ML estimates for real and hypothetical materials (not first-principles results)

[ML-r2SCAN+rVV10 with HSE06 band edges] film of lithium(110) (Im-3m) on Ba5Sb4(100) (Cmce) (remark: this method failed a lab check): barrier height ΦBn = 0.1 eV
[ML-HSE06 + spin-orbit coupling] junction between GaAs1−xSbx (x = 0.5) and germanium, strained to InP (110) (remark: this method failed a lab check): band offset CBM(second layer) − CBM(first layer) = -0.4 eV
[ML-r2SCAN+rVV10] amorphous Hf62Al19Si16Ti3 oxide (remark: a learned potential made the glass): ΔE_form = -3.5 eV per atom
[ML-r2SCAN with HSE06's shift] a-In9Ge6As55Se30 (at.%) (remark: a learned potential made the glass; this method failed a lab check): estimated Eg (Tauc) = 1.0 eV
[ML-r2SCAN+rVV10 with HSE06 band edges] germanium telluride (111) (Fm-3m)/lead titanate (110) (Pm-3m) junction: band offset VBM(film) − VBM(substrate) = 2.6 eV
[ML-DFT (r2SCAN)] MgGa2 (#74), (112) surface: workfunction = 4.1 eV
[ML-r2SCAN+rVV10] alumina(0001) (R-3c) with a PZT 50/50 (110) (I4mm) [perovskite (100)] overlayer (remark: this method failed a lab check): ideal work of separation (W_sep) = 2.4 J m⁻²
[ML-DFT (r2SCAN)] V2In2CuBC2 (#156): room-temperature resistivity = 20 μΩ·cm
[ML-r2SCAN+rVV10] Ca3PbI12Br4 (Pnnm): bulk modulus K = 14 GPa
[ML-hybrid DFT (HSE06)] Cs3BeTl6In9I18Cl2 (#12): estimated bandgap = 2.1 eV
[ML-HSEsol] BiGdO3 (P212121): estimated bandgap = 3.9 eV
[ML-r2SCAN+rVV10] Rb4Na6Mg5Sn5Te20 (#59) (remark: without LO-TO splitting): ω_max(Γ) = 285 cm^-1
[ML-DFT (r2SCAN)] iridium trifluoride (#166): r2SCAN electronic dielectric constant = 4.0
[ML-r2SCAN+rVV10] PoSO4 (Pmmn): hole effective mass = 1.5 m0
[ML-hybrid DFT (HSE06)] Cs2SnAs2S6 (#147): ion-clamped dielectric constant = 5.2
[ML-HSE06 + spin-orbit coupling] junction between Al0.1875Ga0.8125As0.375Sb0.625 and InxGa1−xAs (x = 0.9375), strained to GaAs (001) (remark: this method failed a lab check): band offset CBM(second layer) − CBM(first layer) = -0.8 eV
[ML-r2SCAN+U] Cu3AuO2 (R-3m) (remark: without LO-TO splitting): ω_max(Γ) = 676 cm^-1
[an ML model of a learned potential] amorphous Si53La28Ta19 oxynitride with 40% N: ρ = 5.1 g cm⁻³
[ML-DFT (r2SCAN)] La2HfZn2Ge4 (Cmcm) (remark: without LO-TO splitting): ω_max(Γ) = 237 cm^-1
[ML-r2SCAN+rVV10 with HSE06 band edges] La3YS6 (#11), Cr replacing Y, in the growth environment that most promotes this defect (remark: further charges may be stable): ΔHf (EF = E_VBM + Eg/2) = 1.2 eV
[ML-r2SCAN+rVV10] amorphous Ge48As8Se44 (remark: a learned potential made the glass): ΔE_form = -0.1 eV per atom
[ML-hybrid DFT (HSE06)] RaBi2O4 (Cmcm), (130) surface, from the bulk band edges: ionization potential = 4.4 eV
[ML-r2SCAN+rVV10] lithium tellurate (#91): average electron effective mass = 0.6 m0
[ML-r2SCAN+rVV10] Sr2MnTe3 (Pnma), (101) surface: ionization potential = 4.2 eV